Estimates, from a fitted model

Columns: ML-estimated atomic volume Ω [Å³]; ML-estimated enthalpy of formation from the elements [eV/atom]; ML-estimated bulk modulus [GPa]; ML-estimated Young's modulus [GPa]
Al3 Na1 = 20 -0.04 50 69
AgScF4 [P31] = 13.1 -3.19 78 66
F1 H4 K1 N1 O3 P1 = 11.1 -1.61 23 30.6
K3 O7 V1 W1 = 16.4 -2.36 37 45.2
Nd2CoCuO5 = 12.2 -2.55 140 145
Rb3Na2GaSi5O14 = 15.0 -2.81 49 72
BaSr2In0.04Fe0.96O4F [I4/mcm, No. 140] = 15.4 -2.97 90 114
As2 F2 Fe1 H6 O6 [P-1, No. 2] = 10.6 -1.28 31 41.9